Neural-network predictions for materials that may not exist.

Within ML-r2SCAN+rVV10 with HSE06 band edges, substitutional La on the Hg site in Hg3MgS4 [#215] (in the growth that favours it most) (remark: further charges may be stable) is found to have a defect formation enthalpy with the Fermi energy at midgap of 0.76 eV.
PdAuB [F-43m] was studied in ML-r2SCAN, where its incompressibility equals 174 GPa.
AuBaScTe3 [#62] was studied in ML-r2SCAN+rVV10, where its predicted VBM–CBM gap equals 0.54 eV.
Within ML-r2SCAN, trisodium orthonitrate (Na3NO4) [#61] is found to have a mh of 21.9 m_e.
Within ML-r2SCAN+rVV10, a neutral Bi vacancy defect in Bi11Cu4HfZr15 [#28] (Bi-rich) is found to have a formation energy of 3.16 eV.
Within ML-HSE06, HfMg4P8Si2Zr [#9] is found to have a predicted VBM–CBM gap of 1.26 eV.
Within ML-DD-RSH-CAM, substitutional Cl on the S site in Ba3S5Ti [#140] (remark: further charges may be stable) is found to have a (+/0) thermodynamic transition level above the valence band edge of 2.36 eV.
Substitutional Mg on the Ca site in dicalcium silicide (Ca2Si) [#62] was studied in ML-HSE06 (remark: further charges may be stable), where its (+/0) thermodynamic transition level above the valence band edge equals 0.01 eV.
Within ML-r2SCAN, Fr2H6Hf [#40] is found to have a mh of 1.83 m_e.
Within ML-r2SCAN, the (010) surface of HgCdO2 [Cm] (from the bulk band edges) is found to have an IP of 5.53 eV.
Within ML-r2SCAN+rVV10, a-Sn0.51Zn0.42Zr0.07O1.58 (remark: a learned potential made the glass) is found to have a Young's modulus of 119 GPa.
Within ML-r2SCAN, the HfO2/Pb3Au interface (remark: a learned potential made the glass) is found to have an unrelaxed W_sep of 0.28 J m⁻².
Within ML-r2SCAN, Hg3Th2Zn3 [#47] is found to have an E_f of -0.27 eV atom⁻¹.
InIr on amorphous HfO2 was studied in ML-r2SCAN (remark: a learned potential made the glass; this method failed a lab check), where its effective work function equals 4.05 eV.
Cl4Cs3NpO2 [#15] was studied in ML-r2SCAN+rVV10, where its E_f equals -2.57 eV atom⁻¹.
Within ML-r2SCAN+rVV10 with HSE06 band edges, Pnma Li3PO4(110) on Pna21 ZnSiN2(120), fit 3 is found to have a valence-band offset (Li3PO4 minus ZnSiN2) of -2.11 eV.